Wherever a method is named below, the value is a machine-learned estimate of what it would give, not a calculation or measurement. Some random noise has been added.

Using estimated r2SCAN+rVV10, we find that the relaxed work of separation (impurity left on the energetically preferred surface) for an interface holding Cr at a dose of 1.1e15 cm^-2 between Re(0001) and Pb-ended PbTiO3(100) (tetragonal perovskite structure) (remark: this method failed a lab check: a work of adhesion's change between two substrates) is 2.6 J/m2.
[estimated r2SCAN] The dopant segregation energy for Be at a site normally held by Si sitting between the Hf5Ge3 (Mn5Si3 type) film and the SiGe(001) surface (remark: an idealized interface) is -1.87 eV.
With exchange and correlation described by estimated HSE06, the defect-pair binding energy for the first-neighbour pair formed by Fe at a site normally held by Si and one Ag atom in place of a host Si atom in SiGe, ordered as zinc blende (the real alloy is random) (remark: all defects neutral) is 0.75 eV.
When a vacancy whose nearest neighbours include two P and two Al in Ge (Fd-3m) (remark: all defects neutral) is treated with estimated HSE06, the total vacancy-dopant binding energy is about 3.3 eV.
If you need the dopant segregation energy for the Zr5Ge3/Ge(110) heterointerface hosting S at an interstitial site (remark: an idealized interface), estimated r2SCAN gives -3.3 eV.
The entry for one Cd atom in place of a host La atom immediately neighbouring the V_La defect in hexagonal La2O3 records the estimated HSE06 complex binding energy (sum of the two neutral formation energies minus that of the neutral pair) as -0.7 eV.
Property: pair dissociation energy (energy needed to split the neutral pair into isolated neutral defects); system: fluorite CaF2 in which a vacancy on the Ca sublattice has captured a single O interstitial; estimated HSE06 value: 3.0 eV.
Estimated HSE06 neutral-state binding energy for a complex of a single Cl interstitial and the Au-on-Si substitution at nearest-neighbour separation in silicon: 0.90 eV.
Using estimated r2SCAN, we find that the best-site segregation energy (interface minus semiconductor interior) for interstitial Nb at the V3Ge/Si(001) interface (remark: an idealized interface) is -2.06 eV.
The estimated r2SCAN+rVV10 value of the relaxed work of adhesion for molybdenum disilicide-type WSi2(001) covered first with F at an areal density of 9.7 nm^-2 and then with TiN(001) (remark: this method has passed no lab check, and failed one on pairs that react) is 0.61 J/m2.
